Please note that all values here are machine-learned estimates of the indicated method's results, not actual calculations or measurements. Some random noise has been added.

This section concerns the As_Ge–Hf_Ge complex in zinc-blende Si0.5Ge0.5 (atomically ordered alloy), whose binding energy (positive if they attract) (between neutral defects) in ML-predicted DFT-HSE06 is 0.74 eV.
Estimated binding energy of the complex for neutral defects (positive means attraction) for a pair made of an interstitial B atom and substitutional Ni on the Si site in zinc blende Si0.5Ge0.5 (chemically ordered alloy) (ML-predicted DFT-HSE06): 3.3 eV.
The ML-predicted DFT-HSE06 pair binding energy for neutral pair from neutral constituents (isolated defects minus complex) for the Pd–Mn complex (Pd_i–Mn_Si) in Si is 1.9 eV.
For the defect in Si made by adding carbon at an interstitial site to a dopant-vacancy complex of composition Mg3V, we find the ML-predicted DFT-HSE06 neutral-interstitial binding energy to be 2.5 eV.
The interstitial trapping energy (energy before capture minus energy after, neutral charge states throughout) for an interstitial tungsten atom added to a monovacancy with four Zn substituted in its first shell in diamond cubic Si (Fd-3m), according to ML-predicted DFT-HSE06, is 2.25 eV.
Within the ML-predicted DFT-HSE06 approximation, the interstitial-to-cluster binding energy for the Fe_i defect added to the In3V cluster in Si (remark: all defects neutral) takes the value about 1.7 eV.
We consider Al on Si's site next to Fe on Si's site in zinc-blende SiGe (F-43m, an ordered alloy), for which the ML-predicted DFT-HSE06 binding energy (positive if they attract) (between neutral defects) is about 0.73 eV.
The ML-predicted DFT-HSE06 interstitial binding energy (relative to the existing neutral cluster and a distant neutral interstitial, positive if bound) for germanium (Ge) containing the chlorine interstitial attached to the Al3V cluster is 4.2 eV.
